monolayer ZrS2 on ZrSiTe; ML-r2SCAN+rVV10 with HSE06 band edges (remark: this method failed a lab check); n-type barrier height 0.29 eV
Mo(110) on top of KTaO$_3$(110); ML-r2SCAN+rVV10 with HSE06 band edges; n-type barrier height -0.31 eV